Predictions of a model fitted to DFT (not first-principles results)

With ML-r2SCAN, we obtain for a (010)-oriented surface of cesium lanthanum oxide (CsLa<sub>3</sub>O<sub>5</sub>) (Pnma) a valence band maximum below the vacuum level of 3.7 eV.
With ML-r2SCAN, we obtain for a (110)-oriented surface of sodium thallium lead oxide (NaTlPbO<sub>4</sub>) (Imma) a valence band maximum below the vacuum level of 6.0 eV.
With ML-r2SCAN+rVV10, we obtain for AlCoGeSiAs<sub>2</sub>(11-20) surface (P6<sub>3</sub>mc) a valence band maximum below the vacuum level of 5.0 eV.
With ML-r2SCAN, we obtain for a (11-1)-oriented surface of strontium manganese zinc phosphide (SrMnZnP<sub>2</sub>) (P2/m) a valence band maximum below the vacuum level of 3.7 eV.
With ML-r2SCAN+rVV10, we obtain for La<sub>2</sub>KSbC<sub>4</sub>O<sub>12</sub>(100) surface (P2<sub>1</sub>) a valence band maximum below the vacuum level of 6.1 eV.
Calculations on SbNbO<sub>5</sub>(100) surface (P2<sub>1</sub>2<sub>1</sub>2<sub>1</sub>) with ML-r2SCAN yield a valence band maximum below the vacuum level of 8.0 eV.
With ML-r2SCAN+rVV10, we obtain for the (110) facet of Cs1 Ga1 Ge2 Te4 (P2₁/c, no. 14) a valence band maximum below the vacuum level of 4.3 eV.
With ML-r2SCAN+rVV10, we obtain for Bi<sub>4</sub>P<sub>2</sub>S<sub>3</sub>(0001) surface (P-3m1) a valence band maximum below the vacuum level of 6.3 eV.
Calculations on the (010) surface of CsRb3Se2 (Pmc21) with ML-r2SCAN yield a valence band maximum below the vacuum level of 2.7 eV.
With ML-r2SCAN+rVV10, we obtain for the (110) surface of Tc3HO4 (Cmcm) a valence band maximum below the vacuum level of 5.0 eV.
Calculations on Ca<sub>2</sub>GeSe<sub>3</sub>(01-11) surface (P-3m1) with ML-r2SCAN+rVV10 yield a valence band maximum below the vacuum level of 4.5 eV.
With ML-r2SCAN, we obtain for the (101̄) facet of Bi1 Ga1 Ir2 S6 (P2₁/m, no. 11) a valence band maximum below the vacuum level of 4.9 eV.
Calculations on nickel metavanadate(11-1) surface (P2<sub>1</sub>/c) with ML-r2SCAN+U yield a valence band maximum below the vacuum level of 7.7 eV.
Calculations on the (111̄) facet of Al1 O4 Ti1 (P2₁/c, no. 14) with ML-r2SCAN yield a valence band maximum below the vacuum level of 7.2 eV.
Calculations on the (100) surface of HfWO5 (P21/c) with ML-r2SCAN yield a valence band maximum below the vacuum level of 8.3 eV.
With ML-r2SCAN, we obtain for a (110)-oriented surface of francium potassium indium bromide (Fr<sub>2</sub>KInBr<sub>6</sub>) (Fm-3m) a valence band maximum below the vacuum level of 6.6 eV.